Learned estimates of DFT results for materials that may not exist:

formula	theory	remark	formation energy [eV/atom]
a-AlGeSiGaOx (Al:Ge:Si:Ga = 70:20:5:5)	ML-r2SCAN+rVV10	a learned potential made the glass	-2.79
amorphous B34La34Nb32 oxide	ML-r2SCAN+rVV10	a learned potential made the glass	-3.12
a-MgSiZrOx (Mg:Si:Zr = 65:24:11)	ML-r2SCAN+rVV10	a learned potential made the glass	-3.07
amorphous Te71Pb29 oxide	ML-r2SCAN+rVV10	a learned potential made the glass	-1.15
a-Fe–H (41 at.% Fe and 59 at.% H, density 1.469 g/cm³)	ML-r2SCAN+rVV10	a learned potential made the glass	0.09
a-BYGeOx (B:Y:Ge = 55:23:22)	ML-r2SCAN+rVV10	a learned potential made the glass	-2.65
a-Ag–Ga–S (45 at.% Ag, 28 at.% Ga and 27 at.% S)	ML-r2SCAN+rVV10	a learned potential made the glass	-0.15
amorphous Mg38Zr36Ti26	ML-DFT-r2SCAN	a learned potential made the glass	0.17
a-Ga–Ge (32 at.% Ga and 68 at.% Ge)	ML-r2SCAN+rVV10	a learned potential made the glass	0.13
a-Fe–H (86 at.% Fe and 14 at.% H, density 1.748 g/cm³)	ML-r2SCAN+rVV10	a learned potential made the glass	0.16
a-Co–B–P (55 at.% Co, 12 at.% B and 33 at.% P)	ML-DFT-r2SCAN	a learned potential made the glass	-0.22
amorphous Ta55Ti42W3 oxide	ML-r2SCAN+rVV10	a learned potential made the glass	-3.10
a-Ge–Te–Se–S (44 at.% Ge, 22 at.% Te, 25 at.% Se and 9 at.% S)	ML-r2SCAN+rVV10	a learned potential made the glass	-0.07
a-LaBiKOx (La:Bi:K = 39:35:26)	ML-r2SCAN+rVV10	a learned potential made the glass	-2.42
a-ZnAlSiGaOx (Zn:Al:Si:Ga = 66:17:12:5)	ML-r2SCAN+rVV10	a learned potential made the glass	-2.12
a-Ga–As–Te (20 at.% Ga, 51 at.% As and 29 at.% Te)	ML-r2SCAN+rVV10	a learned potential made the glass	-0.07